Estimates, from a fitted model

# ML-estimated elastic constant C11 [gigapascals]
Ce₀.₀₅Er₀.₉₅: 78
PbMg0.8Nb0.2O3: 190
Hf₀.₀₅Zr₀.₉₅C₀.₉₄: 460
Nb₉.₂Fe₃.₈: 310
BaLiCl₃: 58
HgSbF₇: 64
EuV₆Sn₆: 200
Er₀.₃Y₀.₇: 76
Sb₇V₃: 150
HfC0.9408Si0.0392: 490
Nd₂Fe₂Co: 100
La2CoS4: 110
Ba₀.₉Sr₀.₁B₆: 380
YCo: 120
ScTiNi: 150
YbMg₄Al₈: 120